Y5Hf16Al6In2Au in Fmmm by ML-DFT-r2SCAN -> reflectivity at 550 nm 52.9 %
VGaPd2 in No. 123 by ML-DFT-r2SCAN -> reflectivity at 550 nm 54.6 %
PtCo4Mn3 in No. 139 by ML-DFT-r2SCAN -> reflectivity at 550 nm 54.6 %
IrCa3 in Im-3 by ML-r2SCAN+rVV10 -> reflectivity at 550 nm 47.5 %
Y5Pd2Ni in I4/mcm by ML-DFT-r2SCAN -> reflectivity at 550 nm 54.6 %
Y2Si7 in P6/mmm by ML-DFT-r2SCAN -> reflectivity at 550 nm 70.3 %
AuRuFe in No. 44 by ML-DFT-r2SCAN -> reflectivity at 550 nm 65.6 %
Fe4VTi3Sb4 in No. 215 by ML-DFT-r2SCAN -> reflectivity at 550 nm 50.4 %